# Estimates from a network trained on simulations for known or invented materials (not calculations)

According to an ML model of a dielectric-dependent hybrid + SOC, the NaTa₀.₇₅Sb₀.₂₅O₃/NaSbO₃ heterojunction grown on NaTaO₃(001) (remark: this method failed a lab check) has a conduction-band offset (NaSbO₃ minus NaTa₀.₇₅Sb₀.₂₅O₃) of -1.6 eV. At the ML-r2SCAN+rVV10 level, cubic Ba₆Ge₂NS (Fm3̄m, cubic) shows an estimated band gap of 0.0 eV. At the ML-r2SCAN+rVV10 level, the (0 0 1) face of triclinic Tl₅Li₄Sc₁₀S₂₀ (thallium lithium scandium sulfide) (P1̄, triclinic) shows a work function of 5.0 eV. According to ML-r2SCAN+rVV10, the rhombohedral Sr-Ca-Cu-Al compound SrCaCuAl (011̄5) surface (R3m, rhombohedral) has a work function of 3.0 eV. At the ML-DFT (r2SCAN) level, As at infinite dilution in hexagonal Al (P6₃/mmc, hexagonal) shows a heat of solution ΔH_sol from the pure element of 0.7 eV. According to ML-DFT (r2SCAN), orthorhombic PaFeGe (protactinium iron germanide) (Pnma, orthorhombic) has an estimated band gap of 0.0 eV. According to ML-DFT (r2SCAN), cubic Ti₃PbN (titanium lead nitride) (Pm3̄m, cubic) has an estimated band gap of 0.0 eV. At the ML-DFT (r2SCAN) level, monoclinic Bi₂MnF₈ (bismuth manganese fluoride) (C2/m, monoclinic) shows an electron effective mass of 1.0 m_e. At the ML-DFT (r2SCAN) level, a neutral missing S atom (v_S) in triclinic Na₂BeCd₃Au₂S₈ (P1, triclinic) (μ_S at the S-rich limit) shows an energy of formation of 0.8 eV. According to ML-r2SCAN+rVV10, a film of trigonal InSiTe₃(0001) on orthorhombic ZrGeTe₄(010) (remark: this method failed a lab check) has a W_sep of 0.2 J/m^2. At the ML-DFT (r2SCAN) level, the (010) surface of CuHg2Se3 (Imm2) shows a work function of 5.7 eV. According to ML-r2SCAN+rVV10, Re(0001) on top of Ti-ended Mn5Si3-type Ti₅Si₃(0001) (remark: this method failed a lab check) has a W_sep of 4.1 J/m^2. According to ML-DFT (r2SCAN), orthorhombic Ir-Mo-Cr compound Ir₆MoCr (Cmmm, orthorhombic) has a plasma frequency of 5.3 eV. At the ML-r2SCAN with HSE06 band edges level, Ba on the Cs site (Ba_Cs) in orthorhombic Cs₁₄Li₂W₇Se₁₄S₁₅ (Pnma, orthorhombic) (remark: further charges may be stable) shows a (+1/0) thermodynamic transition level above the valence band edge of 2.0 eV. At the ML-r2SCAN+rVV10 level, monoclinic Ag₂ScSbSe₄ (P2/m, monoclinic) shows an electron effective mass of 0.3 m_e. According to ML-r2SCAN+rVV10 with HSE06 band edges, the tetragonal Mn₂Au(110)/cubic Si(111) contact (remark: this method failed a lab check) has an electron injection barrier of 0.6 eV.